We used a machine-learned model to estimate what the named method would give for every value below; these are not calculations or measurements. Some random noise has been added.

ML-HSE06 | a complex of a single Pd atom replacing Ge and the V_O defect at nearest-neighbour separation in quartz-type GeO2 | neutral-state binding energy | 3.4 eV
In this work, the association energy (energy released on pairing, with all species neutral) for interstitial Ag and an interstitial Cr atom side by side in Si at the ML-HSE06 level is 0.5 eV.
The value we adopt for the ML-HSE06 incremental binding energy (separate cluster and interstitial minus the combined complex, all neutral) of interstitial Li added to a complex of one vacancy and four Bi on adjoining lattice sites in Ge (Fd-3m) is 0.7 eV.
In the ML-HSE06 description of the nearest-neighbour configuration of C at an interstitial site and the Ag_Ge substitutional defect in Ge (Fd-3m), the pair binding energy (neutral charge states, negative if unbound) is 1.5 eV.
ML-r2SCAN segregation energy per atom (most stable interface position minus a position inside the semiconductor) for one Co atom in an interstitial position at the Si(110) face beneath a layer of Ta (remark: an idealized interface): -2.35 eV.
If ML-HSE06 is used for Bi on a host lattice site as a nearest neighbour of the C interstitial in germanium, the resulting pair binding energy (neutral charge states, negative if unbound) is 0.91 eV.
For the binding energy (energy released when two neutral defects form a neutral pair) of a vacancy on the Ge sublattice next to Zr occupying one Ge site in germanium, ML-HSE06 yields about 2.5 eV.
ML-r2SCAN+rVV10 | the Au(001)/rock salt-type NaCl(110) junction incorporating 3.8e14 O atoms per square centimetre (remark: this method failed a lab check: a work of adhesion's change between two substrates) | relaxed separation work | about 0.4 J/m2
For a system consisting of SnO with the Cr interstitial sitting right next to an extra N atom between lattice sites, the ML-HSE06 pair binding energy (neutral charge states, negative if unbound) is 1.4 eV.
[ML-r2SCAN] The dopant segregation energy (positive if the dopant prefers the semiconductor interior to every interface site) for one F atom in an interstitial position at the plane of contact between Yb (fcc) and Ge(110) (remark: an idealized interface) is -3.4 eV.
Note on RuAl(110)/YF3(001) (β-YF3 structure) with an amount of F equivalent to 1/2 ML between film and substrate (remark: this method failed a lab check: a work of adhesion's change between two substrates): relaxed separation work (lower of the values for leaving the impurity on the film or on the substrate) with ML-r2SCAN+rVV10 is 0.6 J/m2.
Our ML-HSE06 estimate of the pairing energy (isolated neutral defects minus neutral pair, positive if bound) for an extra S atom between lattice sites adjacent to Ti on the B sublattice in cubic BN is 4.59 eV.
If you need the pairwise binding energy for one As atom in place of a host Sn atom directly beside a single O vacancy in rutile SnO2 (remark: all defects neutral), ML-HSE06 gives about 0.5 eV.
We consider interstitial S trapped by a single Se2V defect in germanium, for which the ML-HSE06 interstitial detachment energy (cost of moving the added interstitial far from the cluster, all species neutral) is about 3.2 eV.
Within the ML-HSE06 approximation, the neutral-pair binding energy for P at a site normally held by O paired with the Fe interstitial at nearest-neighbour distance in TiO2 (P42/mnm) takes the value 1.39 eV.
